These calculated values have been blurred a little, so none is exact.

Turning to tin interstitial migration in anatase titanium(IV) oxide (I41/amd, 4+ charge state) (remark: In r2SCAN a form with the displaced host atom further from the guest, or the host further rearranged, lies up to 0.2 eV below the lowest compact form), the approximate HSE three-dimensional migration energy amounts to about 1.33 eV.
The entry for a defect pair of aluminum-site calcium and aluminum-site germanium (Ca_Al–Ge_Al) in wurtzite aluminium nitride (P63mc) records the approximate r²SCAN ΔE relative to the closest pair (lowest found, q = 0, d = 4.37 Å) as 0.2 eV.
The predicted (0/+) CTL above the VBM for a defect pair of silicon-site carbon and nitrogen-site oxygen (C_Si–O_N) in beta-trisilicon tetranitride (P63/m), using approximate PBE0, is 3.9 eV.
The approximate r²SCAN (VASP, relaxed) data give the segregation energy ΔE_seg vs. bulk for the arsenic impurity occupying silicon site 1 in plane 2, surrounded by 4 Si, at an amorphous Ti0.33Si0.67 contact on silicon (sample 2) as about -0.78 eV.
In the approximate r²SCAN+rVV10 with HSE06 band edges description of the 2D heterostructure BiOCl/HfNBr (remark: this method failed a lab check: barrier for holes), the valence band offset ΔEv (positive if lower in BiOCl) is about 1.15 eV.
For O on S's site next to a vacancy of Mo in 2H-MoS2 (P63/mmc) (remark: v_Mo(-3) may not be converged), the approximate HSE pairing energy (EF at the CBM, > 0 is attractive) is 0.68 eV.
[approximate HSE06 + SOC] The conduction band offset ΔEc (positive if lower in Ge) for a Ge/AlAs0.625P0.375 heterostructure, (110) orientation, at the in-plane lattice constant of GaAs0.9375P0.0625 (remark: this method failed a lab check: barrier for electrons) is about -0.11 eV.
What does approximate r²SCAN give for the Eb(sol–vac) (attraction positive) of migration of the Ge_W–V_W pair in bcc wolfram (Im-3m)? 0.65 eV.
In the case of Pm-3m LiTl(110) on R-3c RhF3(01-12) (remark: this method failed a lab check: a barrier's change between two metals on one substrate), the p-type barrier height from approximate r²SCAN+rVV10 with HSE06 band edges is about 1.63 eV.
Property: (2−/−) CTL above the VBM; system: a defect pair of silicon-site carbon and silicon-site hafnium (C_Si–Hf_Si) in β-trisilicon tetranitride; approximate HSE value: 4.14 eV.
